Read every value below as a machine-learned estimate of what the stated method would give, not as a calculation or measurement. Some random noise has been added.

As for a complex of interstitial Mn and interstitial vanadium in diamond cubic Si, the Eb (neutral defects, positive if bound) with estimated HSE06 comes out at about 0.96 eV.
If estimated HSE06 is used for an interstitial W atom attached to a vacancy decorated with three Se on adjacent substitutional sites in diamond cubic Si (Fd-3m) (remark: all defects neutral), the resulting binding energy of the added interstitial is 1.6 eV.
Checked the estimated HSE06 interstitial-to-cluster binding energy for the defect in silicon-I made by adding the Fe_i defect to the Bi3V complex (remark: all defects neutral) and got 1.4 eV.
If you need the pair binding energy for neutral defects (positive means attraction) for Cu on a lattice site next to Al on a lattice site in silicon, estimated HSE06 gives 0.9 eV.
For Nb incorporated on the Ge sublattice next to Se incorporated on the Ge sublattice in zinc blende Si0.5Ge0.5 (F-43m, an ordered alloy), we find the estimated HSE06 E_bind (neutral defects, energy released on pairing) to be 1.11 eV.
Applied to Ca_Si–Se_Si in diamond cubic Si (Fd-3m), estimated HSE06 gives the complex binding energy for neutral defects (energy released on pairing) as about 2.7 eV.
System: a vacancy of Si next to Sb on Si's site in zinc-blende SiGe (F-43m, an ordered alloy); functional: estimated HSE06; binding energy (positive if they attract) (between neutral defects): 1.7 eV.
The estimated HSE06 result for the association energy (energy cost of separating the pair) for neutral defects of Sb on Si's site next to interstitial Au in diamond cubic Si (Fd-3m) is 0.63 eV.
The binding energy (neutral defects, positive = bound) that estimated HSE06 assigns to oxygen replacing silicon next to chromium replacing germanium (O_Si–Cr_Ge) in zinc-blende Si0.5Ge0.5 (atomically ordered alloy) is about 2.64 eV.
For one Ta atom in an interstitial position attached to the dopant-decorated vacancy Bi4V in diamond cubic Si, the interstitial detachment energy (cost of moving the added interstitial far from the cluster, all species neutral) at the estimated HSE06 level of theory is about 0.6 eV.
Note on the O_Si–Sc_i center in zinc-blende SiGe (F-43m, cubic, an ordered alloy): E_bind (positive means attraction) for neutral pair from neutral constituents with estimated HSE06 is 2.70 eV.
The estimated HSE06 E_bind (neutral defects, isolated defects minus complex) for the palladium–yttrium complex (Pdᵢ–Y_Ge) in zinc-blende SiGe (ordered alloy) is 2.2 eV.
The estimated HSE06 data give the binding energy (positive means attraction) for neutral pair from neutral constituents for a pair made of substitutional P and a Pd interstitial (P$_{\mathrm{Si}}$–Pd$_{\mathrm{i}}$) in Si-I as 0.73 eV.
Estimated HSE06 puts the attachment energy (one extra neutral interstitial joining a neutral cluster, positive if bound) for the complex formed when F at an interstitial site joins a vacancy decorated with two In on adjacent substitutional sites in diamond cubic Si (Fd-3m) at 2.7 eV.
For Ru on Si's site next to interstitial Co in diamond cubic Si (Fd-3m), we find the estimated HSE06 pair binding energy (isolated defects minus complex) for neutral defects to be 1.5 eV.
With exchange and correlation described by estimated HSE06, the incremental binding energy (separate cluster and interstitial minus the combined complex, all neutral) for a complex of one vacancy and four In on adjoining lattice sites in Si (elemental silicon) with an extra Co atom between lattice sites attached is 2.1 eV.
The entry for a nearest-neighbor Nb_Ge–Mn_Ge pair in zincblende Si0.5Ge0.5 (long-range-ordered alloy) records the estimated HSE06 E_bind for neutral pair from neutral constituents (isolated defects minus complex) as 1.3 eV.
